Predictions of a model fitted to DFT

With ML-r²SCAN, we obtain for monoclinic Tl₂CoTh (space group P2₁/m) a (ρλ)_max (worst transport axis) of 37 ×10⁻¹⁶ Ω m². With ML-r²SCAN, we obtain for tetragonal Y₃Si₄Ni₆GeRh₅ (space group P4mm) a cohesive energy E_c of 5.6 eV/atom. With ML-r2SCAN+rVV10, we obtain for monoclinic Nb₂TaS₆ (space group C2/m) an optical dielectric constant (imaginary part, 633 nm) of 10. With ML-r2SCAN+U, we obtain for rhombohedral nickel orthotellurate (Ni₃TeO₆) (space group R3) a m_e* in the ab plane of 0.4 m_e. With ML-r2SCAN+rVV10, we obtain for rhombohedral C₃H₉Al (space group R-3) a m_e* in the ab plane of 0.7 m_e. With ML-r²SCAN, we obtain for orthorhombic Ir₅Ba₂Si₄ (space group Fmmm) an imaginary part of the interband dielectric function at 1.25 eV of 19. Calculations on a lanthanum-on-strontium substitution (La_Sr) in orthorhombic MgSr₂As₂ (space group Cmc2₁) (in the growth regime where the defect forms most readily) with ML-r2SCAN+rVV10 with HSE06 band edges (remark: further charges may be stable) yield an E_form at the VBM (q = +1) of -0.9 eV. With ML-r2SCAN+rVV10, we obtain for Rb2Bi4S7 (space group C2/c) a compressional wave velocity of 3.1 km/s. With ML-r²SCAN, we obtain for the (100) surface of HfSnS (space group P4/nmm) a direction-averaged surface stress (tensile positive) of 1.4 N/m. With ML-r2SCAN+rVV10, we obtain for hexagonal NdMn₃Te₃ (space group P6₃/m) (remark: 4f moments left out) a max. atomic-sphere spin moment m_s of 4.1 μ_B. Calculations on rhombohedral Ga₈AuPd₃ (space group R-3) with ML-r²SCAN yield a volume-normalized absorption cross section of a small nanosphere in water (700–1350 nm) of 3.7 μm²/μm³. Calculations on ErMg(100) on top of Ru(0001) with ML-r2SCAN+rVV10 yield a contact potential difference Φ(ErMg) − Φ(Ru) of -2.1 eV. Calculations on orthorhombic strontium peroxide (SrO₂) (space group Immm) with ML-r2SCAN + spin-orbit coupling yield a spin splitting of the valence band of 0.0 meV. Calculations on Pd5Cu2Ge5 (space group C2/m) with ML-r²SCAN yield an electronic DOS g(E_F) of 0.32 per eV per atom. With ML-r²SCAN, we obtain for tetragonal AlBeAg₂S₄ (space group I-4) an optical dielectric constant (imaginary part, 633 nm) of 1. Calculations on a-Ta₀.₇₇W₀.₂₃O₂.₆₁ with ML-r2SCAN+rVV10 (remark: a learned potential made the glass) yield a mean number of nearest neighbours around a cation of 5.5.